compound  functional  remark  work of separation [J/m2]
Pnma BiF3(101) deposited on P6_3mc CdS(0001)A  ML-r²SCAN+rVV10  this method failed a lab check  0.7
Pnma PtSi(101) on P42/mnm MoO2(100)  ML-r²SCAN+rVV10  this method failed a lab check  1.3